monoclinic ZnCd2SrGe4N8 (space group No. 7)
functional: ML-HSE06+D3
heat of formation: -0.26 eV/atom

tetragonal Se5Ag2Bi(103) surface (space group No. 140)
functional: ML-r²SCAN
surface formation energy: 0.24 J/m2